Surrogate-model predictions

[ML-estimated r²SCAN+rVV10] cubic ScSe (100) covered by hexagonal NiSb (101̄1): ideal work of separation (W_sep) = 1.76 J/m²
[ML-estimated r²SCAN+rVV10] orthorhombic LaRhO₃ (001) covered by rhombohedral BiFeO₃ (112̄0): ideal work of separation (W_sep) = 2.74 J/m²